AgCu2TaS4 [I4mm], Mg on Cu's site | ML-DD-RSH-CAM (remark: further charges may be stable) | transition level above valence band (+1/0): 2.48 eV
rhombohedral In4CdP4Te [R3m, #160], Sn on the In site (Sn(In)) | ML-r²SCAN+rVV10 with HSE06 band edges (remark: further charges may be stable) | transition level above valence band (+1/0): 0.83 eV
Ca2Bi2Se5 [P-3m1], Ni on Bi's site | ML-DFT-HSE06 (remark: further charges may be stable) | transition level above valence band (+1/0): 0.01 eV
monoclinic Nb3CuO8 [P21/c, #14], Ir on the Nb site (Ir(Nb)) | ML-r²SCAN with HSE06 band edges (remark: further charges may be stable) | transition level above valence band (+1/0): 0.40 eV